Learned estimates of DFT results for known or invented materials (not calculations).

ML-r2SCAN with hybrid band edges run on a-Al₀.₆B₀.₄O₁.₅ gate dielectric on GaN (remark: a learned potential made the glass; this method failed a lab check) finished: electron barrier = 3.55 eV
ML-DFT-r2SCAN run on TaV5Te4 (C2/m) finished: phonon-limited resistivity at 300 K = 186 μΩ cm
ML-DFT-r2SCAN run on OsLa/a-HfSiO₄ interface (remark: a learned potential made the glass; this method failed a lab check) finished: effective work function = 3.69 eV
ML-DFT-r2SCAN run on AlGaN₂ (10-10) covered by WB₂ finished: interface energy = 2.05 J/m²
ML-r2SCAN+rVV10 run on AlF₃ (10−10) covered by Sb (0001) (remark: this method failed a lab check) finished: work of separation = 0.19 J/m²
an ML model of the study of a defect (r2SCAN+rVV10, against HSE06's band edges) run on PbS (Fm-3m), H in an interstitial position (Hᵢ) (remark: further charges may be stable) finished: defect's formation energy in mid-gap, under the growth that favours it = 1.58 eV
ML-HSE06 + spin-orbit coupling run on HgCdTe (56.25% Hg)/CdTe heterojunction, (001) orientation, at the in-plane lattice constant of Zn₀.₁₈₇₅Cd₀.₈₁₂₅Te (remark: this method failed a lab check) finished: electron barrier from the first layer into the second = 0.68 eV
ML-r2SCAN with HSE06 band edges run on Ga₂AsSb (001) covered by Ni₃Ge (remark: this method failed a lab check) finished: electron barrier = 0.17 eV
ML-r2SCAN+rVV10 run on Ag₅CuS₃ (C2/m), neutral Cu monovacancy (V(Cu)), Cu-rich finished: defect formation energy = 0.47 eV
ML-DFT-r2SCAN run on Mg₄HgS₅ (I4/m) finished: mean lattice thermal conductivity with one isotope of each element at 300 K by the Boltzmann equation in r2SCAN = 2.92 W/(m K)
ML-r2SCAN with HSE06 band edges run on Bi₂PtO₅ (Pnnm), Mg-on-Bi substitution (Mg(Bi)), in the growth that favours it most (remark: further charges may be stable) finished: formation energy with Fermi level in mid gap = 1.19 eV
ML-DFT-r2SCAN run on Ba₃Sr₃Al₄Si₄ (P2₁/m), neutral Al monovacancy (V(Al)), Al-rich finished: defect formation energy = 1.42 eV